Estimates for ideal, clean interfaces

Within surrogate r2SCAN+rVV10, orthorhombic yttrium scandate (001) covered by cubic BaMoO₃(110) (remark: this method failed a lab check: work of separation) is found to have a work of separation of 2.87 J/m².
cubic iron(II,III) oxide (100) covered by orthorhombic cobalt monoboride (110) was studied in surrogate r2SCAN+rVV10, where its work of separation equals 2.51 J/m².
Within surrogate r2SCAN+rVV10, monoclinic zinc pyrovanadate (110) covered by tetragonal bismuth oxytelluride (103) is found to have a work of separation of 0.75 J/m².
Pbcn AlTaO4(010) on Fm-3m NaF(100) was studied in surrogate r2SCAN+rVV10, where its work of separation equals 1.02 J/m².
Within surrogate r2SCAN+rVV10, trigonal praseodymium oxyselenide (011̄1) covered by cubic palladium(111) (remark: this method failed a lab check: work of separation) is found to have a work of separation of 1.74 J/m².
Im-3m K(110) on Cmcm AgCuS(010) was studied in surrogate r2SCAN+rVV10 (remark: this method failed a lab check: work of separation), where its work of separation equals 1.11 J/m².
orthorhombic lanthanum rhodate (110) covered by orthorhombic Y₃Ge₅(010) was studied in surrogate r2SCAN+rVV10 (remark: this method failed a lab check: work of separation), where its work of separation equals 3.02 J/m².
cubic iridium(111) covered by cubic ZrMo₂(111) was studied in surrogate r2SCAN+rVV10, where its work of separation equals 6.28 J/m².